Estimates, from a fitted model

# ML-estimated band gap [electron volts]; ML-estimated formation enthalpy [eV per atom]
RbSrF3 | 10.25 -3.7
ZnTa3S8 | 0.92 -1.0
Tb6Y3Ge6AuO27 | 3.46 -3.0
V0.95Sc0.05Cl2 | 2.92 -1.6
Ba2Sb2O7 | 3.83 -2.4
TiSmRbSe4 | 1.24 -1.6
Sr0.9Ba0.1S (#225) | 4.10 -2.4
AgInBa4O6 | 3.00 -2.4